Every entry in this file is a machine-learned estimate of what the listed functional would return, not a calculated or measured result. Some random noise has been added.

Within ML-predicted r²SCAN, the segregation energy per atom (most stable interface position minus a position inside the semiconductor) for scandium at an interstitial site at the buried interface of Zr₂Si-covered Ge (111) (remark: an idealized interface) comes to -2.66 eV.
The short answer is that the ML-predicted r²SCAN segregation energy (energy change on moving the dopant from inside the semiconductor to its most stable interface site) for carbon at an interstitial site at the a-Sc₂O₃/Si₃Ge (001) interface (remark: an idealized interface; a learned potential made the glass) is -1.9 eV.
The ML-predicted r²SCAN result for the dopant segregation energy of interstitial palladium at the buried interface of Zn-covered Si (100) (remark: an idealized interface) is -2.3 eV.
In ML-predicted r²SCAN, the interfacial dopant segregation energy associated with zinc substituting for Si where TaC (rock salt) meets Si (110) (remark: an idealized interface) is about -1.9 eV.
The table lists the ML-predicted r²SCAN segregation energy for a single sulfur interstitial at the interface that Si (100) forms with TiSe (remark: an idealized interface) as -5.01 eV.
Modelling beryllium on the Ge sublattice in the interfacial region of Y (hcp)/Ge (100) (remark: an idealized interface) with ML-predicted r²SCAN, one finds that the energy of segregation (dopant at the optimal interface site minus dopant in the semiconductor) is -2.0 eV.
Density functional theory with ML-predicted r²SCAN puts the best-site segregation energy (interface minus semiconductor interior) for nitrogen at an interstitial site sitting between the a-Y₀.₆B₀.₄O₁.₅ film and the Si (100) surface (remark: an idealized interface; a learned potential made the glass) at about -1.4 eV.
With the ML-predicted r²SCAN functional, the solute segregation energy (energy with the dopant at its preferred interface site less that with it in the semiconductor) for a-Al₂Si₂O₇ on Ge (100) with substitutional phosphorus at the interface (remark: an idealized interface; a learned potential made the glass) works out to -0.83 eV.
With exchange and correlation described by ML-predicted r²SCAN, the minimum segregation energy (interface minus semiconductor interior, at the most favourable site) for the Ta/Si (110) heterointerface hosting the Ga_Si substitutional defect (remark: an idealized interface) is -0.9 eV.
The ML-predicted r²SCAN value of the segregation energy (final minus initial energy as the dopant leaves the semiconductor interior for the best interface site) for Zn on Si (110) with the manganese interstitial at the interface (remark: an idealized interface) is -1.6 eV.
With ML-predicted r²SCAN, the segregation energy (energy change on moving the dopant from inside the semiconductor to its most stable interface site) for one vanadium atom in an interstitial position at the plane of contact between NiAl (CsCl type) and Ge (110) (remark: an idealized interface) is -2.9 eV.
Q: What is the ML-predicted r²SCAN energy of segregation (dopant at the optimal interface site minus dopant in the semiconductor) for one phosphorus atom in place of a host Si atom at the buried interface of RhSn-covered Si (111) (remark: an idealized interface)? A: -0.6 eV.
For indium occupying one Si site at the interface that SiGe (110) forms with Cu (remark: an idealized interface), the segregation energy (energy change on moving the dopant from inside the semiconductor to its most stable interface site) at the ML-predicted r²SCAN level of theory is -0.76 eV.
Note that the ML-predicted r²SCAN solute segregation energy (energy with the dopant at its preferred interface site less that with it in the semiconductor) for an interstitial carbon atom at the plane of contact between Sn (white tin) and Si (100) (remark: an idealized interface) is -0.5 eV.
